Formula & Space group & Method & Pugh ratio (K/G) \\
\hline
tetragonal Y2Zn2In8N3O & P4/mmm, #123 & ML-DFT-r2SCAN & 2.1 \\
rhombohedral CoCa2Mg9 & R-3m, #166 & ML-DFT-r2SCAN & 1.7 \\
hexagonal MnZn6Si2 & P-62m, #189 & ML-DFT-r2SCAN & 2.6 \\
orthorhombic Ag2ZnSnTe2Se2 & Fmm2, #42 & ML-r2SCAN+rVV10 & 3.5 \\
orthorhombic Y4Ga3Ge & Pmm2, #25 & ML-DFT-r2SCAN & 1.4 \\
tetragonal Mo6NiCoN2 & P4/mmm, #123 & ML-DFT-r2SCAN & 2.1 \\
hexagonal Ni4C2SbOs & P-6m2, #187 & ML-DFT-r2SCAN & 3.3 \\
rhombohedral Bi2Se2S & R-3m, #166 & ML-r2SCAN+rVV10 & 1.6 \\
monoclinic FeRu2Zn & Cm, #8 & ML-DFT-r2SCAN & 2.3 \\
monoclinic BaAg2RuF8 & P2/m, #10 & ML-DFT-r2SCAN & 2.7 \\
orthorhombic Fe2OsB2 & Pnnm, #58 & ML-DFT-r2SCAN & 2.0 \\
monoclinic V7Fe6CuIrRh & P2, #3 & ML-DFT-r2SCAN & 2.1 \\
C9H15SbO12 & Cc & ML-r2SCAN+rVV10 & 2.4 \\
Zn5Ga4Al2 & C2/m & ML-DFT-r2SCAN & 3.1 \\
orthorhombic ReZn5Al & Immm, #71 & ML-DFT-r2SCAN & 1.9 \\
triclinic ZnH27C12N6Cl5 & P-1, #2 & ML-r2SCAN+rVV10 & 2.4 \\
tetragonal Ca2BIN2 & P4_2/mbc, #135 & ML-r2SCAN+rVV10 & 2.3 \\
Si3RuO8 & Pmmm & ML-DFT-r2SCAN & 1.5 \\
rhombohedral MgCr3NbS8 & R3m, #160 & ML-DFT-r2SCAN & 2.1 \\
monoclinic ScHf4Ti & C2, #5 & ML-DFT-r2SCAN & 1.7 \\
rhombohedral SmAu3Ni7 & R-3c, #167 & ML-DFT-r2SCAN & 2.9 \\
Ba6Ga19Cu9Si2Ge12 & P-1 & ML-DFT-r2SCAN & 1.7 \\
trigonal Ba2MgGa4Co4Cu & P-3m1, #164 & ML-DFT-r2SCAN & 1.9 \\
triclinic Sc3Ag3Te3SO2 & P-1, #2 & ML-r2SCAN+rVV10 & 2.5 \\